Within ML-r²SCAN, quasi-harmonic to first order, Hf10Gd6C11Cl4F5 (Cmmm) is found to have an average linear CTE at 300 K (r2SCAN) of 9.1 10⁻⁶/K.
Within ML-DFT (r2SCAN), Sn2AuPd (P-3m1) is found to have an intrinsic resistivity at 300 K of 10.1 μΩ-cm.